Estimated by a model fitted to DFT

surrogate HSE06 run on Y2O3 in Ia-3, Cl_int^+3, bixbyite finished: hopping barrier for long-range diffusion = 2.14 eV
surrogate HSE06 run on wurtzite ZnO, Sb on Zn's site next to interstitial Mn (remark: shallow levels aren't counted) finished: ε(+3/+2) referenced to the valence band edge = 1.29 eV
surrogate r2SCAN run on wurtzite GaN, Br_N-V_N pair in the +3 charge state finished: migration barrier = 4.01 eV
estimated HSE06 run on sapphire (Al2O3), hafnium on the aluminum site beside beryllium in place of one aluminum atom finished: binding energy (positive if they attract) (Fermi level at the valence band's top) = -0.32 eV
estimated HSE06 run on monoclinic ZrO2, complex of C in place of one O atom and a Fe_Zr substitution finished: defect-pair binding energy for C_O(-2) + Fe_Zr(-1) → C_O–Fe_Zr(-3) = -0.2 eV
surrogate HSE06 run on Hf0.5Zr0.5O2 in hafnia's polar orthorhombic form, with Hf and Zr in alternate (001) planes, Na replacing a Zr atom paired with substitutional Sr on the Hf sublattice (remark: shallow levels aren't counted) finished: position of the 0/-1 level above the VBM = 0.96 eV
surrogate HSE06 run on C-type Sc2O3, complex of a germanium atom occupying a scandium site and tellurium substituting for oxygen (remark: shallow levels aren't counted) finished: transition level above valence band (+3/+1) = 1.57 eV
ML-predicted HSE06 run on wurtzite AlN, single Cl atom replacing N adjacent to Ta on the Al sublattice finished: association energy for Cl_N(0) + Ta_Al(0) → Cl_N–Ta_Al(0) = 1.95 eV
surrogate DFT-HSE06 run on InGaZnO4 in P2/m, Fe on Ga's site next to interstitial vanadium (V, which isn't a vacancy), an ordered alloy (remark: shallow levels aren't counted) finished: (3+/2+) charge transition level above the VBM = 1.12 eV
estimated HSE06 run on hexagonal La2O3, complex of the Ge_La substitutional defect and substitutional Sc on the La site at nearest-neighbour separation finished: pair binding energy at total charge -3 = 0.24 eV
ML-estimated HSE06 run on rutile GeO2, 1NN complex of the Be_Ge substitutional defect with interstitial Li finished: complex binding energy, Be_Ge(-2) + Li_i(+1) → Be_Ge–Li_i(-1) = 1.64 eV
ML-estimated HSE06 run on bulk 2H-WSe2, 1NN complex of one Cu atom in an interstitial position with Cd at a site normally held by W (remark: shallow levels aren't counted) finished: ε(+1/0) above the valence band maximum = 0.01 eV
surrogate HSE06 run on hafnon, HfSiO4, vacancy on the Hf sublattice immediately neighbouring one Sn atom in place of a host Si atom (remark: shallow levels aren't counted) finished: ε(0/-2) referenced to the valence band edge = 1.86 eV
ML-HSE06 run on α-quartz SiO2, F interstitial beside an O vacancy finished: binding energy (positive if they attract) (Fermi level at mid-gap) = 1.92 eV
ML-predicted HSE06 run on 4H-SiC in P63mc, F on C's site next to Sc on C's site finished: binding energy for F_C(+1) + Sc_C(-1) → F_C–Sc_C(0) = 1.98 eV
surrogate HSE06 run on HfO2 in Pca21, extra, interstitial oxygen atom beside tungsten on the hafnium site (remark: shallow levels aren't counted) finished: position of the -6/-8 level above the VBM = 5.83 eV
surrogate HSE06 run on silicon, O occupying one Si site paired with the Pd_Si substitutional defect at nearest-neighbour distance finished: binding energy associated with O_Si(+1) + Pd_Si(0) → O_Si–Pd_Si(+1) = 1.82 eV
ML-predicted HSE06 run on h-BN in P63/mmc, As-on-B substitution next to a single W atom replacing B finished: binding energy with pair and constituents neutral = 0.97 eV
estimated HSE06 run on SnO in P4/nmm, substitutional As on the O sublattice diffusing with a O vacancy with charge +1, tetragonal finished: activation energy for migration = 1.81 eV
ML-predicted r2SCAN run on GaAs in F-43m, vacancy-mediated Cl diffusion, zinc-blende, on As's site, paired with a vacancy of As, charge +1 finished: activation energy for migration = 2.56 eV
ML-predicted HSE06 run on orthorhombic Si2N2O, vacancy left by a missing N atom as a nearest neighbour of one Cu atom in an interstitial position (remark: shallow levels aren't counted) finished: -1/-2 level relative to the VBM = 5.82 eV
ML-predicted HSE06 run on C in Fd-3m, nearest-neighbor pair of a H_i interstitial and a Cr atom at an interstitial site finished: binding energy (positive if they attract) (Cr_i(+1) + H_i(0) → Cr_i–H_i(+1)) = 2.9 eV
surrogate HSE06 run on β-Ga2O3, Te_O-Li_i complex finished: binding energy (positive if they attract) (Te_O(0) + Li_i(+1) → Te_O–Li_i(+1)) = 0.2 eV